Estimated by a model fitted to DFT

film of ZrN(100) on RbPrSe2(10-11) by ML-predicted r2SCAN+rVV10 (remark: this method failed a lab check: work of separation) -> work of separation W_sep 0.48 J/m^2
film of Sn(101) on Nd2O2S(0001) by ML-predicted r2SCAN+rVV10 (remark: this method failed a lab check: work of separation) -> work of separation W_sep 0.61 J/m^2
Pm-3m RuAl(111) on P63/mmc Ti3SiC2(0001) by ML-predicted r2SCAN+rVV10 -> work of separation W_sep 6.21 J/m^2
film of TmAu(110) on HfPdSn(110) by ML-predicted r2SCAN+rVV10 (remark: this method failed a lab check: work of separation) -> work of separation W_sep 2.76 J/m^2
film of Ag2O(110) on YFeO3(100) by ML-predicted r2SCAN+rVV10 -> work of separation W_sep 1.53 J/m^2
film of PbTe(100) on NaCl(100) by ML-predicted r2SCAN+rVV10 -> work of separation W_sep 0.25 J/m^2
P63/mmc MoSe2(0001) on Cmcm BaPdS2(010) by ML-predicted r2SCAN+rVV10 -> work of separation W_sep 0.43 J/m^2
film of Cu2ZnGeS4(110) on BaMg2P2(0001) by ML-predicted r2SCAN+rVV10 -> work of separation W_sep 0.89 J/m^2
film of NbTe4(100) on PrHg(110) by ML-predicted r2SCAN+rVV10 -> work of separation W_sep 1.49 J/m^2
film of MgPd(110) on LaTaO4(001) by ML-predicted r2SCAN+rVV10 (remark: this method failed a lab check: work of separation) -> work of separation W_sep 1.15 J/m^2
film of FePt(100) on Cu2CdSnTe4(001) by ML-predicted r2SCAN+rVV10 (remark: this method failed a lab check: work of separation) -> work of separation W_sep 2.28 J/m^2
film of Cu2GeTe3(010) on AuBr(001) by ML-predicted r2SCAN+rVV10 (remark: this method failed a lab check: work of separation) -> work of separation W_sep 0.2 J/m^2
Pm-3m PbTiO3(110) on F-43m ZnSe(110) by ML-predicted r2SCAN+rVV10 -> work of separation W_sep 1.11 J/m^2
Pm-3n W(111) on R-3m GeSb2Te4(0001) by ML-predicted r2SCAN+rVV10 (remark: this method failed a lab check: work of separation) -> work of separation W_sep 3.1 J/m^2
Fm-3m ThSe(100) on I-42m Ag2BaGeS4(110) by ML-predicted r2SCAN+rVV10 (remark: this method failed a lab check: work of separation) -> work of separation W_sep 0.86 J/m^2
film of YSb(100) on AlN(10-10) by ML-predicted r2SCAN+rVV10 (remark: this method failed a lab check: work of separation) -> work of separation W_sep 1.03 J/m^2